Compound & Symmetry & System & Theory & Remark & IP [eV] \\
\hline
Tl$_{2}$HfGe$_{3}$O$_{9}$ & P6$_{3}$/m & (10$\bar{1}$0) surface plane & ML-DFT-r2SCAN & - & 6.4 \\
ordered Ga$_{0.2}$Al$_{0.8}$As & I$\bar{4}$ & (105) surface plane & ML-DFT-r2SCAN & - & 5.5 \\
zinc selenite (ZnSeO$_{3}$) & Pnma & (010) surface plane & ML-DFT-r2SCAN & - & 6.8 \\
SrCa$_{2}$Sb$_{2}$ (strontium calcium antimonide) & I4/mmm & (103) surface plane & ML-r²SCAN+rVV10 & - & 3.5 \\
ErLiS2 & P21/c & (102) surface & ML-DFT-r2SCAN & 4f levels left out & 5.6 \\
cesium perbromate (CsBrO$_{4}$) & I4$_{1}$/amd & (001) surface plane & ML-DFT-r2SCAN & - & 7.4 \\
LaYO$_{2}$F$_{2}$ & P2/c & (010) surface plane & ML-r²SCAN+rVV10 & - & 6.4 \\
SrGdCuSe2S & Cmcm & (130) surface & ML-r²SCAN+rVV10 & - & 4.4 \\
Tl$_{2}$PoF$_{6}$ & R$\bar{3}$m & (01$\bar{1}$2) surface plane & ML-DFT-r2SCAN & - & 6.9 \\
gallium(I) bromide (GaBr) & Cmcm & (010) surface plane & ML-r²SCAN+rVV10 & - & 4.9 \\
Rb3TaTe4 & I-43m & (100) surface & ML-r²SCAN+rVV10 & - & 5.0 \\
La2O2(SeO4) & C2/c & (010) surface & ML-DFT-r2SCAN & - & 6.6 \\
BaPb2O5 & Pnma & (011) surface & ML-DFT-r2SCAN & - & 5.9 \\
beryllium carbide (Be$_{2}$C) & Fm$\bar{3}$m & (111) surface plane & ML-DFT-r2SCAN & - & 3.5 \\
KScSe$_{2}$ (potassium scandium selenide) & R$\bar{3}$m & (10$\bar{1}$4) surface plane & ML-r²SCAN+rVV10 & - & 4.8 \\
ScSbO$_{4}$ & P2$_{1}$2$_{1}$2 & (001) surface plane & ML-r²SCAN+rVV10 & - & 7.3 \\
LiBiO$_{2}$ (lithium bismuth oxide) & Ibam & (010) surface plane & ML-r²SCAN+rVV10 & - & 5.1 \\
CsYTe$_{2}$ (cesium yttrium telluride) & R$\bar{3}$m & (10$\bar{1}$4) surface plane & ML-DFT-r2SCAN & - & 4.4 \\
Zn4SeS3 & I-42m & (100) surface & ML-r²SCAN+rVV10 & - & 6.2 \\
melilite-type Ba$_{2}$CoGe$_{2}$O$_{7}$ & - & (100) surface plane & ML-DFT-r2SCAN & - & 4.6 \\
ScAsN2O8 & R-3 & (0001) surface & ML-r²SCAN+rVV10 & - & 7.7 \\
Sn2Ge2NbN7 & P-421m & (301) surface & ML-DFT-r2SCAN & - & 5.5 \\
RaGeSe3 & Pnma & (001) surface & ML-DFT-r2SCAN & - & 5.2 \\
Sc$_{3}$O$_{4}$Br & Cmcm & (131) surface plane & ML-r²SCAN+U & - & 6.3 \\
K$_{8}$Na$_{2}$CaH$_{12}$ (potassium sodium calcium hydride) & Cmmm & (110) surface plane & ML-r²SCAN+rVV10 & - & 3.9 \\
K$_{2}$MoO$_{2}$F$_{4}$ & I4/mmm & (101) surface plane & ML-r²SCAN+rVV10 & - & 6.8 \\
SrLa$_{2}$BeO$_{5}$ (strontium lanthanum beryllium oxide) & C2 & (101) surface plane & ML-DFT-r2SCAN & - & 4.9 \\
Mn$_{9}$O$_{10}$ (manganese oxide) & P$\bar{1}$ & (10$\bar{3}$) surface plane & ML-DFT-r2SCAN & - & 3.9 \\
YBi3Ta12O36 & Cm & (20-1) surface & ML-DFT-r2SCAN & - & 7.2 \\
MgGe$_{2}$O$_{5}$ & Cmcm & (110) surface plane & ML-DFT-r2SCAN & - & 7.2 \\
Y$_{7}$HoIn$_{2}$O$_{15}$ (yttrium holmium indium oxide) & R$\bar{3}$m & (10$\bar{1}$1) surface plane & ML-DFT-r2SCAN & 4f levels left out & 5.6 \\
Cs5Rb3Cl8 & R-3m & (01-12) surface & ML-r²SCAN+rVV10 & - & 5.9 \\